These calculated values have been blurred a little, so none is exact

{"formula": "rock-salt MgO", "case": "nearest-neighbour pair of the Na_Mg substitutional defect and the N_O substitutional defect", "xc": "approximate HSE06", "transition level above valence band (+3/0) [eV]": 0.76}
{"formula": "tetragonal SrTiO3", "case": "single Sc atom replacing Ti adjacent to the V_Sr defect", "xc": "approximate HSE06", "remark": "sensitive to the host's soft mode; the perfect host can distort, which the reference lacks; the host may rearrange around Sc_Ti–v_Sr(0); the host may rearrange around v_Sr(0)", "neutral binding energy [eV]": 0.43}